Surrogate-model predictions for materials that may not exist (not first-principles results)

[ML-r²SCAN+rVV10] La(001) on KCl(110) (rock salt structure) (remark: this method failed a lab check): contact angle = 114 degrees
[ML-r²SCAN+rVV10] W(110) coating on Mo₂N(101) (remark: this method failed a lab check): contact angle = 76 degrees
[ML-r²SCAN+rVV10] Pd(111) on SiC(110) (zinc blende structure) (remark: this method failed a lab check): contact angle = 11 degrees
[ML-r²SCAN+rVV10] Mg(0001) coating on KCl(001) (remark: this method failed a lab check): contact angle = 137 degrees
[ML-r²SCAN+rVV10] La(111) coating on MgF₂(100) (remark: this method failed a lab check): contact angle = 105 degrees
[ML-r²SCAN+rVV10] NiAl(110) coating on MgWO₄(010) (remark: this method failed a lab check): contact angle = 133 degrees
[ML-r²SCAN+rVV10] RuAl(110) coating on TeO₂(100) (remark: this method failed a lab check): contact angle = 118 degrees
[ML-r²SCAN+rVV10] Ta(110) coating on LaAlO₃(101̄0) (remark: this method failed a lab check): contact angle = 111 degrees
[ML-r²SCAN+rVV10] Mg(0001) on Sc-ended ScB2(0001) (aluminium diboride structure) (remark: this method failed a lab check): contact angle = 0 degrees
[ML-r²SCAN+rVV10] Pb(111) coating on HfSiO₄(101) (remark: this method failed a lab check): contact angle = 60 degrees
[ML-r²SCAN+rVV10] Hf(0001) coating on C54-structured TiSi₂(001) (remark: this method failed a lab check): contact angle = 15 degrees
[ML-r²SCAN+rVV10] Pb(111) on PdSi(011) (MnP structure) (remark: this method failed a lab check): contact angle = 0 degrees